Provenance: each value below was estimated by a machine-learned model emulating the named method, and none was calculated or measured. Some random noise has been added.

In this work, the work of adhesion (energy per area to part the interface into relaxed surfaces, leaving the impurity where the energy is lower) for the W(110)/tungsten carbide-type TaN(10-10) interface with N at an areal density of 10.7 nm^-2 (remark: this method has passed no lab check, and failed one on pairs that react) at the estimated r2SCAN+rVV10 level is 0.4 J/m².
We consider the Ru(0001)/SrO(110) (rock salt structure) boundary decorated with C at a dose of 6.2e14 cm^-2 (remark: this method failed a lab check: a work of adhesion's change between two substrates), for which the estimated r2SCAN+rVV10 relaxed separation work (lower of the values for leaving the impurity on the film or on the substrate) is 2.14 J/m2.
Estimated relaxed interfacial work of separation for Ni(111) on tetragonal zirconia-type ZrO2(001) with 1.3e15 C atoms per square centimetre where the two meet (remark: this method failed a lab check: a work of adhesion's change between two substrates) (estimated r2SCAN+rVV10): about 0.43 J/m2.
For the interfacial work of separation (both surfaces relaxed, impurity retained by the one that binds it more strongly) for a film of Au(111) on AlF3(01-12) (rhombohedral trifluoride structure) with Cl at a coverage of 0.65 ML at the interface (remark: this method failed a lab check: a work of adhesion's change between two substrates), the estimated r2SCAN+rVV10 value is 0.3 J/m².
System: a layer of Cu(111) on a substrate of N-ended tungsten carbide-type TaN(0001) with 1/4 ML of Cl sandwiched between them (remark: not checked against measurements); functional: estimated r2SCAN; relaxed work of adhesion: 0.3 J/m2.
Estimated r2SCAN relaxed separation energy per unit area for a film of Ir(001) on Bi2O3(010) (bismite structure) with a sheet density of 4.1e14 C atoms per cm² at the interface (remark: not checked against measurements): 0.7 J/m2.
